Machine-learning estimates, not calculations

At the ML-estimated HSE06 level, a complex of phosphorus on the oxygen site and interstitial lithium in m-HfO2 shows an association energy for P_O(-1) + Li_i(-1) → P_O–Li_i(-2) of 0.27 eV.